Learned estimates of DFT results for real and hypothetical materials (not calculations).

compound, space group, case, method, remark, result
ordered W0.5Mo0.5Se2, Cmm2, "Eu at the W position, in the growth that favours it most", ML-r2SCAN+rVV10 with HSE06 band edges, further charges may be stable, formation energy with Fermi level in mid gap 3.53 eV
AlCuO2, R-3m, "N at the O position, in the growth that favours it most", ML-r2SCAN with HSE06 band edges, further charges may be stable, formation energy with Fermi level in mid gap 3.33 eV
MgMo3S4, P-1, "Br on S's site, in the growth that favours it most", ML-r2SCAN with HSE06 band edges, further charges may be stable, formation energy with Fermi level in mid gap 1.39 eV
BiAgSCl2, Cmcm, "F at the S position, in the growth that favours it most", ML-r2SCAN with HSE06 band edges, further charges may be stable, formation energy with Fermi level in mid gap 0.72 eV
Li3LaN2, Pmc21, "N vacancy, in the growth that favours it most", ML-r2SCAN with HSE06 band edges, further charges may be stable, formation energy with Fermi level in mid gap 0.23 eV
V2CdO6, C2/m, "Mo at the vanadium position, in the growth that favours it most", ML-r2SCAN with HSE06 band edges, further charges may be stable, formation energy with Fermi level in mid gap -0.69 eV
AgTlTe, Pnma, "Co at the Tl position, in the growth that favours it most", ML-r2SCAN+rVV10 with HSE06 band edges, further charges may be stable, formation energy with Fermi level in mid gap 1.56 eV
WSc6O12, R-3, "vacancy on the Sc sublattice, in the growth that favours it most", ML-r2SCAN with HSE06 band edges, further charges may be stable, formation energy with Fermi level in mid gap 2.97 eV
Sn2Cu3Ge3As6, I-43m, "vacancy on the Cu sublattice, in the growth that favours it most", ML-r2SCAN with HSE06 band edges, further charges may be stable, formation energy with Fermi level in mid gap 0.13 eV
Mg2Ba3Si2N6, C2/c, "Mg-on-Ba antisite defect, in the growth that favours it most", ML-r2SCAN with HSE06 band edges, further charges may be stable, formation energy with Fermi level in mid gap 1.30 eV
CaLa2S4, Fd-3m, "N on S's site, in the growth that favours it most", ML-r2SCAN with HSE06 band edges, further charges may be stable, formation energy with Fermi level in mid gap 2.15 eV
Tl2Sb2TeSe2S, P-1, "F at the S position, in the growth that favours it most", ML-r2SCAN with HSE06 band edges, further charges may be stable, formation energy with Fermi level in mid gap 0.63 eV
YbTl2P2S7, C2/m, "vacancy on the P sublattice, in the growth that favours it most", ML-r2SCAN+rVV10 with HSE06 band edges, further charges may be stable, formation energy with Fermi level in mid gap 1.56 eV
Al2GaP3, Cc, "Co at the Ga position, in the growth that favours it most", ML-r2SCAN with HSE06 band edges, further charges may be stable, formation energy with Fermi level in mid gap 1.50 eV
Mn3Rb2S4, P63/mmc, "Cl at the S position, in the growth that favours it most", ML-r2SCAN+rVV10 with HSE06 band edges, further charges may be stable, formation energy with Fermi level in mid gap 1.11 eV
WMnO4, C2/m, H interstitial defect, "an ML model of the study of a defect (r2SCAN, against HSE06's band edges)", further charges may be stable, "defect's formation energy in mid-gap, under the growth that favours it 1.04 eV"
CoK2O3, P21/m, "vacancy on the Co sublattice, in the growth that favours it most", ML-r2SCAN with HSE06 band edges, further charges may be stable, formation energy with Fermi level in mid gap 2.60 eV
GaZn2CuTe4, I-42m, Si at the Ga position, "an ML model of the study of a defect (r2SCAN, against HSE06's band edges)", further charges may be stable, "defect's formation energy in mid-gap, under the growth that favours it 0.79 eV"
MgBaO2, Cmcm, "H interstitial defect, in the growth that favours it most", ML-r2SCAN with HSE06 band edges, further charges may be stable, formation energy with Fermi level in mid gap 0.79 eV
BiInSe, Pm, "N at the Se position, in the growth that favours it most", ML-r2SCAN+rVV10 with HSE06 band edges, further charges may be stable, formation energy with Fermi level in mid gap 2.50 eV
Ga3LaCaO7, Cmm2, "As interstitial defect, in the growth that favours it most", ML-r2SCAN with HSE06 band edges, further charges may be stable, formation energy with Fermi level in mid gap 2.55 eV
RbGe3As3, Pnma, "S on As's site, in the growth that favours it most", ML-r2SCAN+rVV10 with HSE06 band edges, further charges may be stable, formation energy with Fermi level in mid gap 1.19 eV
Zn2GaPN4, I-4, C on N's site, "an ML model of the study of a defect (r2SCAN, against HSE06's band edges)", further charges may be stable, "defect's formation energy in mid-gap, under the growth that favours it 2.18 eV"
GaIn3Fe3MnO12, C2/c, "O self-interstitial, in the growth that favours it most", ML-r2SCAN with HSE06 band edges, further charges may be stable, formation energy with Fermi level in mid gap 2.59 eV